compound  symmetry  functional  remark  result
a-ZrO₂–Rh₃Tl interface  -  ML-r2SCAN  a learned potential made the glass; this method failed a lab check  EWF 4.40 eV
Ta₅VMo₆  Immm, #71  ML-r2SCAN  -  bare plasma frequency ωpl 7.16 eV
Ho₈Mg₃GaFe₉Pt₃  Cmmm, #65  ML-r2SCAN  -  bare plasma frequency ωpl 2.10 eV
LuB₂/Si (110)  -  ML-r2SCAN with HSE06 band edges  this method failed a lab check  Schottky barrier Φn 0.49 eV
X₁-La₂SiO₅ (101̄)/cubic Ge (110) interface  -  ML-r2SCAN+rVV10  this method failed a lab check  ideal work of separation 0.89 J m-2
EuSiGaGe  Pnma, #62  ML-r2SCAN  -  bulk modulus B0 62 GPa
RbTl₂UBr₆  R3, #146  ML-r2SCAN+U  -  me* 2.08 m0
glassy Y-La-Si-O-N (cation ratio Y:La:Si = 51:26:23, N/(N+O) = 0.4)  -  ML-r2SCAN  a learned potential made the glass  formation energy E_f -2.66 eV per atom